| crystal | symmetry | functional | result |
|---|---|---|---|
| Mg$_{2}$CaP$_{2}$ | P$\bar{3}$m1 | ML-r²SCAN+rVV10 | direction-averaged phonon thermal conductivity of the isotopically pure crystal at 300 K from the Boltzmann transport equation with r2SCAN 8.7 W/(m·K) |
| Si$_{0.87}$Sc$_{0.07}$Ta$_{0.06}$O$_{1.426}$N$_{0.379}$ glass | - | an ML model of a learned potential | density (d) 2.85 g/cm^3 |
| Bi$_{20}$H$_{39}$N$_{5}$O$_{7}$ | P1 | ML-HSE06 hybrid DFT | estimated E$_{g}$ 1.04 eV |
| In$_{2}$NiLi (110) surface | Fm$\bar{3}$m | ML-r²SCAN+rVV10 | work function Φ 3.96 eV |
| CdMg$_{3}$Y$_{12}$As$_{3}$O | P$\bar{6}$m2 | ML-r2SCAN meta-GGA | compression modulus 62 GPa |
| Sc2Ir2In | Immm | ML-r2SCAN meta-GGA | ΔE$_{f}$ -0.83 eV atom⁻¹ |
| SnTi$_{2}$O$_{4}$ | Cmmm | ML-HSE06 hybrid DFT | estimated E$_{g}$ 0.00 eV |
| CdRb$_{2}$Cl$_{4}$ | Pbam | ML-r2SCAN meta-GGA | high-frequency dielectric constant ε$_{∞}$ (r2SCAN) 2.70 |